Estimates, from a fitted model

Columns: ML-estimated band gap energy [eV]; ML-estimated melting point [K]; ML-estimated coefficient of thermal expansion [10⁻⁶/K]; ML-estimated enthalpy of formation from the elements [eV/atom]; ML-estimated elastic modulus [gigapascals]
VGeS₄ (P6̄m2) = 1.24 1100 15.0 -0.65 46.4
SnPbSe₃ = 0.66 950 13.8 -0.46 44.6
Al₀.₉Ga₀.₁As₀.₂Sb₀.₈ (F4̄3m) = 1.45 1200 4.9 -0.31 79
SrEuO₃ = 2.98 2100 10.8 -3.1 130
Fe0.1Bi1.9Sb0.1Se3 (R-3m) = 0.49 980 15.1 -0.30 47.8
Ga₀.₉In₀.₁As₀.₁₁₃P₀.₈₈₇ = 2.14 1500 5.4 -0.49 123
Rb2TbAuSi4O12 = 3.36 1400 9.6 -2.8 84
LiSc(SeO₃)₂ = 5.52 1100 20.3 -2.0 62
Pb₆Ni₉W₅O₃₀ = 2.50 1600 10.4 -1.6 143
Li4GaFe3As6O23 = 2.53 1200 9.2 -1.8 105
Na3TaB6O13 = 4.31 1100 18.2 -2.7 65
Cu₀.₆Ca₀.₄Co₄AlO₈ (F4̄3m) = 1.38 1800 8.9 -1.8 196
NaInS₁.₁Se₀.₉ = 2.63 1200 18.4 -1.0 63
Ba₂MnCo₂(SO)₂ = 1.12 1600 13.5 -1.7 100
Mg₃PAs = 1.39 1700 13.5 -0.8 93
NbS₂.₉₇Cl₀.₀₃ = 1.08 1300 12.2 -1.0 68
RbBeSb = 1.38 1200 20.4 -0.31 52
PBi(SO₄)₂ (P2₁/c) = 3.94 830 15.3 -1.6 58
VCd₃AgO₆ = 2.51 1300 9.6 -1.5 75
CdEuSiO₄ = 3.04 1700 8.0 -2.8 116
Ba₀.₉₈La₀.₀₂SnO₃ (Pm3̄m) = 3.35 2100 9.1 -2.6 243
SrMg₂AsP = 1.76 1800 12.8 -1.1 98
PSeCl = 2.59 440 26.2 -0.42 21.2
NH4V0.2P0.8O3 = 3.16 570 20.0 -1.3 37.0
MnAg2GeS4 = 2.35 1100 6.4 -0.51 47.1
Ag₂CoSiS₄ = 2.20 1200 7.5 -0.53 57
CaZn2AlN3 = 2.67 1700 9.9 -0.8 214
Nd₂Ru₁.₉₈Mo₀.₀₂O₇ (Fd3̄m) = 0.35 1900 7.7 -2.4 196
Cs₃Sr₃P₃N₂O₁₅ = 4.26 1100 21.8 -2.4 47.0
Rb₂TeI₃Br₃ = 1.56 790 39.5 -1.0 17.3
Na₅SnAs₂.₇P₀.₃ = 0.97 990 26.3 -0.51 37.6
LiGdCdSe₃ = 2.45 1400 12.4 -1.5 52